Calculated results with some random noise added

Crystal & Space group & Case & Method & Remark & Result \\
\hline
wurtzite GaN & P63mc & Al at a Ga site paired with a Li atom occupying a Ga site & approximate HSE06 & - & binding energy (positive if they attract) (Fermi level at mid-gap) -0.13 eV \\
monoclinic HfO2 & - & Si_Hf substitutional defect as a nearest neighbour of Y on the Hf sublattice & approximate HSE06 & the host may rearrange around Y_Hf(+1) & charge-conserving binding energy for Si_Hf(+1) + Y_Hf(+1) → Si_Hf–Y_Hf(+2) 0.7 eV \\
monoclinic ZrO2 & P21/c & Ca_Zr-Nb_Zr pair & approximate HSE06 & - & binding energy (positive if they attract) (Ca_Zr(-2) + Nb_Zr(0) → Ca_Zr–Nb_Zr(-2)) -0.27 eV \\
wurtzite AlN & - & Ca_Al-Zr_Al pair & approximate HSE06 & - & binding energy (attraction positive) for Ca_Al(0) + Zr_Al(+1) → Ca_Al–Zr_Al(+1) 0.34 eV \\
Hf0.5Zr0.5O2 in hafnia's polar orthorhombic form, with Hf and Zr in alternate (001) planes & - & nearest-neighbor pair of N replacing an O atom and Al substituting for Hf & approximate HSE06 & the host may rearrange around Al_Hf–N_O(+6); Al_Hf–N_O(+6) may not be converged; the host may rearrange around Al_Hf(+1); the host may rearrange around N_O(+5); N_O(+5) may not be converged & fixed-charge binding energy for Al_Hf(+1) + N_O(+5) → Al_Hf–N_O(+6) 3.72 eV \\
4H-SiC & - & substitutional N on the C sublattice beside Be replacing a Si atom & approximate HSE06 & - & binding energy evaluated at the conduction band's bottom 2.14 eV \\
silicon & - & substitutional Al on the Si site adjacent to an interstitial Cr atom & approximate HSE06 & - & neutral-state association energy 1.58 eV \\
wurtzite ZnO & - & nearest-neighbor pair of gallium in place of one zinc atom and copper on the zinc site & approximate HSE06 & - & neutral binding energy 0.12 eV \\